Si₀.₅₉Mg₀.₄₁OxNy glass (N/(N+O) = 0.36); an ML model of a learned potential; density 2.76 g/cm³
amorphous Ti45Si38Al17 oxynitride with 37% N; an ML model of a learned potential; density 3.46 g/cm³